Surrogate-model predictions

P21/c LaTaO4(100) on Pnma SrTa2O6(100) by ML-predicted r2SCAN+rVV10 → work of separation 1.4 J/m2
P63/mmc Ho(10-10) on Pnma PdGe(111) by ML-predicted r2SCAN+rVV10 → work of separation 3.4 J/m2